ML-r2SCAN gives Ni₂MnGe₄ in R3̄m a states at the Fermi level of 0.33 per eV per atom.

ML-r2SCAN predicts that Na3BiSc2Se6 in C2/m (at 300 K) has a median lifetime (heat carriers) of 8 ps.

ML-r2SCAN gives Ce₃GaTe in Cmcm an elastic constant (C33) of 89 GPa.

ML-r2SCAN+rVV10 predicts that cubic YN (100) on top of hexagonal WC (101̄0) has a shortest distance across of 2.4 Å.